{"formula": "tetragonal Fe5CuNiRu", "sg": "I4/mmm", "xc": "ML-DFT (r2SCAN)", "cohesive energy [eV per atom]": 4.72}
{"formula": "Al15V3As2O35", "sg": "R3m", "xc": "ML-DFT (r2SCAN)", "highest longitudinal piezoelectric constant e [C m⁻²]": 0.35}
{"formula": "cubic CsK2Ba4SrScF16", "sg": "P23", "xc": "ML-DFT (r2SCAN)", "energy separation between the two lowest conduction bands [eV]": 0.23}
{"formula": "LiBTiO4", "sg": "Imma", "xc": "ML-r²SCAN+U", "birefringence value (Δn) at λ = 589 nm": 0.155}
{"formula": "monoclinic Ta4Hf2Si3C3", "sg": "C2/c", "xc": "ML-DFT (r2SCAN)", "density of electronic states at εF [per eV per atom]": 0.375}
{"formula": "Mg3Ce4Te8", "sg": "C2/m", "xc": "ML-DFT (r2SCAN)", "density of states at the Fermi level [per eV per atom]": 0.386}
{"formula": "GaSe(0001) [P-6m2]/MgH2(100) [P42/mnm], fit 2", "xc": "ML-r²SCAN+rVV10", "potential step due to the interface dipole [eV]": -0.22}
{"formula": "rhombohedral Li5AgSb2", "sg": "R-3m", "xc": "ML-r²SCAN with spin–orbit coupling", "k-linear conduction-band spin-splitting coefficient [eV Å]": 0.0000}
{"formula": "orthorhombic BaBi2S4", "sg": "Pnma", "xc": "ML-r²SCAN+rVV10", "c-axis hole mass mh,c [m₀]": 1.58}
{"formula": "KAgRu2O8", "sg": "C2/m", "xc": "ML-DFT (r2SCAN)", "magnetization [T]": 0.071}
{"formula": "tetragonal KScO2", "sg": "I-42d", "xc": "ML-DFT (r2SCAN)", "bulk modulus [GPa]": 53}
{"formula": "orthorhombic potassium manganese fluoride (KMnF3)", "sg": "Cmmm", "xc": "ML-r²SCAN+U shifted to the HSE06 gap", "RI at 589 nm (along c)": 1.48}